Estimated by a model fitted to DFT

{"formula": "AlN", "case": "complex formed by Al-site Re and Al-site Ca", "xc": "surrogate HSE06 hybrid DFT", "remark": "shallow levels aren't counted", "charge-state transition level (+2/+1) referenced to the VBM [eV]": 0.93}
{"formula": "molybdenite (MoS₂)", "sg": "P6₃/mmc", "case": "complex formed by Mo-site W and Mo-site Ag", "xc": "ML-estimated HSE06 hybrid DFT", "remark": "shallow levels aren't counted", "acceptor ionization energy (0/-1) [eV]": 0.43}
{"formula": "3C-SiC", "case": "complex formed by a Li interstitial and C-site Cr", "xc": "ML-predicted HSE06 hybrid DFT", "remark": "shallow levels aren't counted", "charge-state transition level (+2/+1) referenced to the VBM [eV]": 1.01}
{"formula": "monoclinic HfO₂", "case": "complex formed by Hf-site Fe and Hf-site Ca", "xc": "estimated HSE06 hybrid DFT", "remark": "shallow levels aren't counted", "charge-state transition level (-2/-3) referenced to the VBM [eV]": 1.8}